* BaZrO₃(100) (Pm3̄m)/MgTa₂O₆(100) (P4₂/mnm) stack: ML-r²SCAN+rVV10 with HSE06 band edges conduction offset (film less substrate) 0.98 eV
* non-crystalline Si₁₉.₈Bi₁₆.₂O₆₄: ML-r²SCAN+rVV10 (remark: a learned potential made the glass) mean bond length 1.967 Å
* InWO₃ in #14: ML-r²SCAN+U shifted to the HSE06 gap onset of direct absorption at 10 per μm 1.41 eV
* Ca₄TaV₂Ir₆Ru in #63: ML-r2SCAN spin polarisation at Fermi level 8 %
* Ba₂LaAu in #160: ML-r²SCAN+rVV10 absorption of a small sphere in water (700 to 1350 nm) 7.01 μm²/μm³
* Pd₈SiTe₂ in #176: ML-r2SCAN states at the Fermi level 0.385 per eV per atom
* TiOsGe in #62: ML-r2SCAN vibrational free energy (298 K) -13 meV/atom
* AlRuAsO₆ in #102: ML-r²SCAN+U+rVV10 volume 9.37 Å³/atom
* Pd₂PtSn₄ in #12: ML-r²SCAN+rVV10 Young's modulus 105 GPa
* Sr₄Bi₆Se₁₃ in #11: ML-r²SCAN+rVV10 shifted to the HSE06 gap direct absorption at 589 nm 11.2 per μm
* GeTaWS₇ in #1: ML-r²SCAN+SOC valence spin splitting 12.73 meV
* HfPt₆As in #123: ML-r2SCAN unscreened plasma energy of free electrons 3.03 eV
* La₃PO₃ in #12: ML-r2SCAN ionic permittivity 21.3
* CuScOPo in P4/nmm, at 300 K: ML-r2SCAN median free path (heat carriers) 2.60 nm
* Na₂LaClO₆ in #59: ML-r2SCAN cohesive energy with spin-orbit coupling 3.99 eV/atom
* Y₅Si₃O₁₃ in #176: ML-r²SCAN shifted to the HSE06 gap refractive index at 589 nm (along c) 1.86
* CrSnNbO₆ in #102: ML-r²SCAN+U vibrational free energy (50 K) 72.8 meV/atom
* SrNi₄PdPb₄Au₉ in #107: ML-r2SCAN lowest plasma frequency 2.90 eV
* Pd₄Se(100) (P4̄2₁c)/BeS(110) (F4̄3m) interface, coincidence cell 3: ML-r²SCAN+rVV10 with HSE06 band edges (remark: this method failed a lab check) hole barrier 2.19 eV
* Sc₂Au₂Tl in #127: ML-r²SCAN+rVV10 reflectance (550 nm) 56.2 %
* CaHfNi10 in Pmmm: ML-r2SCAN magnetisation 0.315 T
* Hf₂Ni₃AgAl₂ in #8: ML-r2SCAN Poisson ratio 0.299
* CaZn₂O₃ in #71: ML-r2SCAN predicted least direct gap 2.50 eV
* Pb₂CrO₄ in #62: ML-r²SCAN+U net moment 0.069 μB/atom
* Sc6IrGa5 in Cmmm: ML-r2SCAN lowest plasma frequency 2.05 eV
* B₅RhTe₃O₁₈ in #35: ML-r2SCAN cohesive energy 5.22 eV/atom
* LuTaO₄ in #12: ML-r2SCAN vibrational free energy (200 K) 53.1 meV/atom
* BaBeO₂ in #167: ML-r²SCAN shifted to the HSE06 gap+SOC refractive index at 589 nm 1.80
* NdRhSe₃ in #139: ML-r2SCAN Poisson ratio 0.304
* ZrWO₄ in #63: ML-r2SCAN reflectance (450 nm) 11.4 %
* AuB₄Al₆ in #31: ML-r2SCAN universal anisotropy index 0.41
* SrV₃(TiO₃)₄ in #1: ML-r²SCAN+U density 4.75 g/cm³